| Crystal | Space group | Functional | Magnetization M [Bohr magnetons per atom] |
|---|---|---|---|
| Bi₂Pd₉Mn | #123 | ML-r2SCAN | 0.027 |
| Si4Te3Pt8S12 | P-3m1 | ML-vdW-DF3-opt2 | 0.000 |